Learned estimates of DFT results for materials that may not exist (not first-principles results)

Task: estimate the ML-r2SCAN result for Ra₂TeMoPb₂O₁₂ (P312, No. 149).
Answer: average electron effective mass 0.69 m₀

Q: What does ML-r2SCAN give for SrNi2S3 (P41212)?
A: The average electron effective mass is 1.37 m₀.

Q: What does ML-r2SCAN+rVV10 give for Sr₂CaMoO₆ (P2₁/m, No. 11)?
A: The average electron effective mass is 1.48 m₀.

Task: estimate the ML-r2SCAN+rVV10 result for Sr24TeSe8S12O3 (Pm).
Answer: average electron effective mass 0.53 m₀